compound, space group, case, theory, remark, result
Sb(0001) on Sr-ended SrMoO3(001) (cubic perovskite structure), -, -, ML-r²SCAN+rVV10, this method failed a lab check, work of separation 0.80 J/m²
non-crystalline Ge22Si10Se68 (at.%), -, -, ML-r²SCAN+D3, a learned potential made the glass, predicted energy gap excluding band tails 1.83 eV
ZnxMg1−xSe (x = 0.5)/InxAl1−xP (x = 0.1875) interface (substrate: Hg0.3125Zn0.6875S0.9375Se0.0625(110)), -, -, ML-HSE06 with spin–orbit coupling, this method failed a lab check, CBM of In0.1875Al0.8125P relative to Zn0.5Mg0.5Se -0.24 eV
YScO2(O2), #8, N at the O position (NO), ML-hybrid DFT (HSE06), further charges may be stable, acceptor level (−1/0) above Ev 2.60 eV
Si(OH)2O, #44, -, ML-r²SCAN+rVV10, -, electron effective mass m* 0.52 m0
WAg on amorphous HfO2, -, -, ML-DFT (r2SCAN), a learned potential made the glass; this method failed a lab check, effective work function 3.89 eV
non-crystalline Ga5Ge12Si10Te73 (at.%), -, -, an ML model of a learned potential, -, density (d) 5.04 g/cm^3
Ni2SnO5, #13, -, ML-r²SCAN+U, -, predicted VBM–CBM gap 0.37 eV
amorphous Al54Si26Sc20 oxide, -, -, ML-DFT (r2SCAN), a learned potential made the glass, predicted band gap (tail states included) 4.29 eV
YAl3Pd2, #71, -, ML-DFT (r2SCAN), -, ωp 4.52 eV
Cs4Ba2Ga4Te4Se15, #1, Ga vacancy (VGa), ML-hybrid DFT (HSE06), further charges may be stable, donor level (0/+1) above Ev 0.57 eV
K3Pr(TaO4)2, #11, -, ML-DFT (r2SCAN), 4f levels left out, predicted VBM–CBM gap 4.72 eV